{"compound": "amorphous Zr57Co43 oxynitride with 5% N", "method": "ML-r²SCAN with HSE06's shift", "remark": "a learned potential made the glass; this method failed a lab check", "predicted Tauc band gap [eV]": 3.95}
{"compound": "Zn₂GeO₄(210) slab", "space_group": "#61", "system": "from the bulk band edges", "method": "ML-r2SCAN meta-GGA", "VBM depth below vacuum [eV]": 7.61}